Estimates, from a fitted model

Columns: ML-estimated refractive index n; ML-estimated high-frequency dielectric constant; ML-estimated hardness H [gigapascals]
Tl3SbTe4, 4.49 19.1 0.63
Cs6Ni5Ge2F24, 1.45 2.07 2.28
Ba6SmZnAs5O17, 1.87 3.54 3.89
LiBrO3, 1.71 3.01 2.56
N2H8Ti0.9Ge0.1F6 (Fm-3m, #225), 1.50 2.28 1.32
Sb2HgBr2F14, 1.57 2.51 1.23
Mg2PO3F, 1.58 2.47 6.5
NaGeClO6, 1.59 2.55 2.06